Please note that all values here are machine-learned estimates of the indicated method's results, not actual calculations or measurements. Some random noise has been added.

The table lists the estimated HSE06 binding energy (neutral pair relative to its separate neutral parts, positive if bound) for a pair of adjacent defects in WS2 (P63/mmc) comprising one P atom in place of a host S atom and Ga substituting for W as 0.29 eV.
In this work, the neutral-pair binding energy (positive when the pair is more stable than its separate neutral parts) for a complex of a single Ti interstitial and the Ti_Mo substitutional defect at nearest-neighbour separation in bulk 2H-MoS2 at the estimated HSE06 level is 1.6 eV.
Estimated r2SCAN+rVV10 work of separation for the Ag(001)/Ta-ended 211 MAX-type Ta2AlC(0001) interface after the addition of H at a coverage of 1/4 ML (remark: this method has passed no lab check, and failed one on pairs that react): 2.7 J/m2.
Here the separation energy per unit area (after relaxation, impurity kept on the side that minimizes the energy) for Au(111) on rutile-type RuO2(100) with Cr at a dose of 2.1e14 cm^-2 trapped beneath the film (remark: this method has passed no lab check, and failed one on pairs that react) is given by estimated r2SCAN+rVV10 as 0.79 J/m2.
For a vacancy decorated with three S and one In on adjacent substitutional sites in Si (Fd-3m) (remark: all defects neutral), the estimated HSE06 total cluster binding energy is 9.6 eV.
